# Estimates from a network trained on simulations for known or invented materials (not simulated directly)

According to ML-r²SCAN with HSE06 band edges, an As vacancy in Cu6Hg3As4S12 (R3) (Δμ at the growth limit of lowest defect ΔHf) (remark: further charges may be stable) has a formation energy with the Fermi level at midgap of 1.36 eV.
According to ML-r²SCAN, Y2O3–SiO2–Sc2O3 glass (33.1 mol% Y2O3, 46.2 mol% SiO2, 20.8 mol% Sc2O3) (remark: a learned potential made the glass) has a predicted E_gap (incl. tail states) of 4.40 eV.
At the ML-r²SCAN level, amorphous SiO2/HfO2 with an oxide layer of 50% Zr and 50% Pr (remark: a learned potential made the glass; this method failed a lab check; the HfO2 is largely crystalline) shows a ΔVt of -0.371 V.
According to ML-r²SCAN, Ca2SnS3 (P42/ncm) has a hole mass of 0.123 m_0.